Neither calculated nor measured, every value below is a machine-learned model's estimate of what the named method would find. Some random noise has been added.

The table lists the surrogate r2SCAN interfacial segregation energy (energy at the preferred interface site, taking the semiconductor interior as zero) for an interstitial chromium atom at the Y₃Si₅ (AlB2 type with ordered vacancies)/Ge(001) interface (remark: an idealized interface) as -3.2 eV.
At the surrogate HSE06 level, the complex binding energy (positive means attraction) for neutral pair from neutral constituents for a Zr(Ga)-Crᵢ pair in wurtzite GaN is 1.0 eV.
Next is the bismuth-on-Si substitution placed at the TaIr₃ (relaxed from COD 1538001)-on-Si(110) interface (remark: an idealized interface), where surrogate r2SCAN puts the solute segregation energy (energy with the dopant at its preferred interface site less that with it in the semiconductor) at -1.59 eV.
When nickel substituting for Mo paired with strontium at a site normally held by Mo at nearest-neighbour distance in single-layer MoSe₂ (remark: all defects neutral) is treated with surrogate HSE06, the defect-pair binding energy is about 1.0 eV.
For Fe on Be's site next to interstitial F in wurtzite BeO (P63mc), we find the surrogate HSE06 binding energy of the complex (energy released on pairing) for neutral defects to be 7.67 eV.
Method: surrogate r2SCAN+rVV10; property: interfacial work of separation; structure: Tl(0001) on MgF₂(101) with a sheet density of 6.9e14 chromium atoms per cm² where the two meet (remark: this method failed a lab check: a work of adhesion's change between two substrates); value: 0.3 J m-2.
Question: For a single tantalum interstitial at the boundary between SiGe(110) and a film of Cu (fcc) (remark: an idealized interface), what is the bulk-to-interface segregation energy in surrogate r2SCAN? Answer: about -1.9 eV.
The table lists the surrogate HSE06 binding energy (positive if they attract) (between neutral defects) for a complex of iron on the germanium site and an interstitial vanadium atom in α-quartz GeO2 (No. 152) as 5.54 eV.
For Cu(111) deposited over 1.2e15 atoms/cm² of chlorine on corundum-structured Al₂O₃(0001) (remark: this method failed a lab check: a work of adhesion's change between two substrates), surrogate r2SCAN+rVV10 gives the relaxed work of adhesion as 0.6 J m-2.
Note on substitutional arsenic on the Si site at an interface site in the Re/Si(001) stack (remark: an idealized interface): segregation energy (best interface site versus semiconductor bulk, negative values favour pile-up) with surrogate r2SCAN is about -1.48 eV.
Result for Al₀.₆Si₀.₄O₁.₇ on Si(001) with an interstitial carbon atom at the interface (remark: an idealized interface; a learned potential made the glass), surrogate r2SCAN level, segregation energy (dopant energy at the best interface site minus that inside the semiconductor): -1.5 eV.
Here the pairing energy (neutral pair from neutral constituents, positive if bound) for the chlorine–aluminum complex (Cl_i–Al_Cu) in cuprite (cuprous oxide) is given by surrogate HSE06 as 2.0 eV.
Within the surrogate r2SCAN+rVV10 approximation, the relaxed work of separation (impurity left on the energetically preferred surface) for Sn(100) in contact with YF₃(010) across an interface containing an amount of chlorine equivalent to 1.17 ML (remark: this method failed a lab check: a work of adhesion's change between two substrates) takes the value 0.5 J m-2.
The surrogate HSE06 data give the Eb (positive = bound) for neutral pair from neutral constituents for the Ni_i-In_Ge complex in α-germanium as 0.94 eV.
